Surrogate-model predictions

Compound; System; Functional; Remark; ε(+/0) − E_v [eV]
monoclinic HfO2; Mo_Hf-Sn_Hf pair; ML-estimated HSE06; shallow levels aren't counted; 3.28